# Neural-network predictions for materials that may not exist (not first-principles results)

Formula, Space group, Case, Theory, Remark, Result
FrBa3Na2BiSb2, P-1, -, ML-r²SCAN+rVV10, -, formation energy -0.98 eV per atom
HoInSn, Cmcm, -, ML-r²SCAN+rVV10, -, bulk modulus 69 GPa
RaGe7P12, R-3, (0001) surface, ML-r2SCAN, -, surface energy 0.50 J/m²
BaSiN2, Cmce, Si monovacancy, ML-r²SCAN with HSE06 band edges, further charges may be stable, transition level above valence band (+1/0) 1.58 eV
AlZr2V2N3, P6_3/mmc, (10-10) surface, ML-RPBE, -, adsorption energy of H by RPBE -0.44 eV
melt-quenched amorphous Ta-Ga-Zr-O (cation ratio Ta:Ga:Zr = 89:7:4), -, -, ML-r2SCAN, a learned potential made the glass, static dielectric constant 18.1
"melt-quenched amorphous AlTaON (31 at.% Al, 7.3 at.% Ta, 55.5 at.% O and 6.2 at.% N)", -, -, ML-HSE06, a learned potential made the glass, estimated gap with tail states 4.39 eV
PdCu3/GaP(100) interface, -, -, ML-r²SCAN with HSE06 band edges, this method failed a lab check, electron barrier 1.26 eV
Nb2WFe, P4/mmm, "neutral W vacancy, W-rich", ML-r2SCAN, -, formation energy 2.73 eV
ScFe12B6, R-3m, -, ML-r2SCAN, -, plasma frequency 3.22 eV
barium dioxide (BaO2), I4/mmm, La at the Ba position, "an ML model of the study of a defect (r²SCAN, against HSE06's band edges, with one trapped carrier's self-interaction removed)", further charges may be stable, "defect's formation energy in mid-gap, under the growth that favours it 0.02 eV"
"melt-quenched amorphous AlSiTaON (19.6 at.% Al, 14.2 at.% Si, 4.6 at.% Ta, 45.5 at.% O and 16 at.% N)", -, -, ML-HSE06, a learned potential made the glass, estimated gap with tail states 4.00 eV
MnB12H12, C2/m, -, ML-HSEsol, -, estimated band gap 4.75 eV
melt-quenched amorphous silicon titanium strontium boron oxide (Si0.66Ti0.16Sr0.12B0.06O1.85), -, -, ML-r²SCAN with HSE06's shift, a learned potential made the glass; this method failed a lab check, estimated Tauc gap 4.71 eV
β-Ga2O3/β-Al0.25Ga1.75O3 on β-Al0.25In0.25Ga1.5O3(001), -, -, an ML model of a dielectric-dependent hybrid + spin-orbit coupling, this method failed a lab check, electron barrier from the first layer into the second 0.17 eV
"PrPt2(110) (Fd-3m)/TlCl(110) (Pm-3m) interface, fit 2", -, -, ML-r²SCAN+rVV10, this method failed a lab check, work of separation 1.34 J/m²